Estimated by a model fitted to DFT

Formula & Method & Remark & Work of separation [J/m^2] \\
\hline
Pm-3m NdB6(111) on P63/mmc Cr2AlC(0001) & ML-r2SCAN+rVV10 & - & 4.05 \\
Pnma Cr3C2(001) on P-3m1 Sc2C(01-11) & ML-r2SCAN+rVV10 & - & 3.44 \\
Ce(001)/Pd-ended delafossite-structured PdCoO$_2$(0001) & ML-r2SCAN+rVV10 & this method has passed no lab check, and failed one on pairs that react & 4.87 \\
orthorhombic AlGaN$_2$(100) [wurtzite (11-20)] with a L12 CuAu$_3$(111) overlayer & ML-r2SCAN+rVV10 & this method failed a lab check: work of separation & 1.61 \\
Ni(111)/C49-structured HfSi$_2$(111) & ML-r2SCAN+rVV10 & this method has passed no lab check, and failed one on pairs that react & 4.06 \\
orthorhombic BaAg$_2$(011) with a hexagonal NbN(10-10) overlayer & ML-r2SCAN+rVV10 & - & 1.53 \\
Sb(0001)/scheelite-structured SrMoO$_4$(112) & ML-r2SCAN+rVV10 & this method failed a lab check: a work of adhesion's change between two substrates & 0.32 \\
Pb(001)/Mo-ended cubic perovskite-structured SrMoO$_3$(001) & ML-r2SCAN+rVV10 & this method has passed no lab check, and failed one on pairs that react & 0.93 \\
P-3m1 Cs2PtC2(11-20) on Pcca BiGaO3(010) & ML-r2SCAN+rVV10 & - & 0.83 \\
CoAl(110)/rock salt-structured KBr(110) & ML-r2SCAN+rVV10 & this method failed a lab check: a work of adhesion's change between two substrates & 0.37 \\
tetragonal Ag$_4$SiO$_4$(110) with a trirutile ZnSb$_2$O$_6$(101) overlayer & ML-r2SCAN+rVV10 & - & 1.29 \\
Pmmn RuB2(100) on Fm-3m DyH2(111) & ML-r2SCAN+rVV10 & - & 2.62 \\
Cu$_3$Au(111)/B-ended aluminium diboride-structured ZrB$_2$(0001) & ML-r2SCAN+rVV10 & this method has passed no lab check, and failed one on pairs that react & 3.55 \\
Fm-3m LaTe(100) on Fm-3m Pt(111) & ML-r2SCAN+rVV10 & - & 3.05 \\
Fm-3m Au(111) on F-43m AlAs(111)A & ML-r2SCAN+rVV10 & this method failed a lab check: work of separation & 1.87 \\
Fd-3m YRh2(110) on Fm-3m HfB12(110) & ML-r2SCAN+rVV10 & - & 5.06 \\
W(110) on Ta2O5(110) (B-type pentoxide structure) & ML-r2SCAN+rVV10 & this method failed a lab check: a work of adhesion's change between two substrates & 1.65 \\
SiO$_2$(100) [P4$_1$2$_1$2] with an orthorhombic Sr$_3$GeO(100) overlayer & ML-r2SCAN+rVV10 & - & 3.23 \\
Pm-3m VTc(110) on Pm-3m Na3OCl(110) & ML-r2SCAN+rVV10 & this method failed a lab check: work of separation & 0.49 \\
Fm-3m Cu(100) on Pnma Ca2Si(011) & ML-r2SCAN+rVV10 & this method failed a lab check: work of separation & 1.9 \\
Cr(110)/Al-ended γ-LiAlO2-structured LiAlO$_2$(101) & ML-r2SCAN+rVV10 & this method failed a lab check: a work of adhesion's change between two substrates & 1.91 \\
cubic CsCl(110) with a cubic PtAl(110) overlayer & ML-r2SCAN+rVV10 & this method failed a lab check: work of separation & 0.59 \\
fcc Pt(100) with a hcp Os(0001) overlayer & ML-r2SCAN+rVV10 & - & 5.21 \\
rhombohedral NaHF$_2$(01-12) with a cubic LaS(100) overlayer & ML-r2SCAN+rVV10 & this method failed a lab check: work of separation & 0.57 \\